| formula | symmetry | method | effective hole mass [m0] |
|---|---|---|---|
| MnInO₅As | P1̄, No. 2 | ML-r2SCAN+U | 11 |
| K₅SbO₅ | C2, No. 5 | ML-r2SCAN | 14 |
| Cr₃O₄F₂ | P2₁/c, No. 14 | ML-r2SCAN+U | 6 |
| CsAg2TaSe4 | Ama2 | ML-r2SCAN+rVV10 | 1.2 |
| GdK₃Sb₂O₆ | P3̄m1, No. 164 | ML-r2SCAN | 1.3 |
| BaZnSbF7 | Aea2 | ML-r2SCAN | 6 |
| Al2AsO4(OH)3 | C2/m | ML-r2SCAN | 4 |
| YNaTl₂I₆ | Fm3̄m, No. 225 | ML-r2SCAN+U+rVV10 | 1.1 |
| PbCaSe₂ | Pmm2, No. 25 | ML-r2SCAN+rVV10 | 0.25 |
| RbBiHC₄Cl₇O₅ | P1̄, No. 2 | ML-r2SCAN+rVV10 | 10 |
| Sc₃Cu₂KSe₆ | C2/m, No. 12 | ML-r2SCAN | 0.5 |
| Cs₈K₈In₂Hg₃TePb₆ | Pmma, No. 51 | ML-r2SCAN+rVV10 | 1.4 |
| Al₂BaF₈ | C2/m, No. 12 | ML-r2SCAN | 7 |
| Fe₁₀CaSr₅O₂₁ | P4/m, No. 83 | ML-r2SCAN+U | 1.4 |
| MoGaMgO₅ | Pm, No. 6 | ML-r2SCAN+U | 5 |
| SnIn₄Se₄ | Pa3̄, No. 205 | ML-r2SCAN | 1.2 |
| AuSbS₂ | P1̄, No. 2 | ML-r2SCAN+rVV10 | 0.8 |
| potassium trithiostannate | C2/m, No. 12 | ML-r2SCAN+rVV10 | 2.4 |
| SrSm2Te4 | Pnma | ML-r2SCAN+rVV10 | 0.6 |
| Y2Si3O9 | P63/m | ML-r2SCAN | 3.1 |
| post-spinel V₂CaO₄ | - | ML-r2SCAN | 8 |
| Ag₂Ni₃HP₃O₁₂ | Ima2, No. 46 | ML-r2SCAN+U | 8 |
| TcSr₄N₅ | Pmn2₁, No. 31 | ML-r2SCAN | 6 |
| NdSmGa2O6 | P21/m | ML-r2SCAN | 2.3 |
| HgAgCsTe₂ | C2/m, No. 12 | ML-r2SCAN+rVV10 | 0.5 |
| Si₄H₈AlBF₄S₂ | P1̄, No. 2 | ML-r2SCAN+rVV10 | 2.5 |
| GaInK₂Te₄ | I4̄, No. 82 | ML-r2SCAN+rVV10 | 0.6 |
| NaAsH | P1, No. 1 | ML-r2SCAN | 1.1 |
| WCu₃O₃F₃ | R3, No. 146 | ML-r2SCAN | 12 |
| InSc₃Ni₃Ba₃O₁₂ | I222, No. 23 | ML-r2SCAN | 1.8 |
| Li₂RbPSe₄ | I4̄2m, No. 121 | ML-r2SCAN | 1.3 |
| ordered Ba₀.₅Ca₀.₅Se | P6₃/mmc, No. 194 | ML-r2SCAN+rVV10 | 0.8 |